At the ML-r²SCAN level, triclinic Nb₆V₂W in P1̄, #2 shows an estimated E_g of 0.00 eV.
According to ML-r²SCAN, tetragonal MnZr₃ in I4̄2m, #121 has an estimated E_g of 0.00 eV.
According to ML-r²SCAN, BaSnMoO6 in P-31c has an estimated E_g of 2.24 eV.
According to ML-r²SCAN+rVV10, rhombohedral As₂Ca₃S₃Se₃ in R3̄m, #166 has an estimated E_g of 1.29 eV.
According to ML-r²SCAN+U+rVV10, Mn3SnO4 in I-42m has an estimated E_g of 0.68 eV.
According to ML-r²SCAN+rVV10, orthorhombic Al₂As₆GaTlZn in Pmma, #51 has an estimated E_g of 0.34 eV.
According to ML-r²SCAN, tetragonal BaCa₂Cr₃O₁₂ in I422, #97 has an estimated E_g of 2.79 eV.
According to ML-r²SCAN, tetragonal SeTa₂ in P4/nmm, #129 has an estimated E_g of 0.00 eV.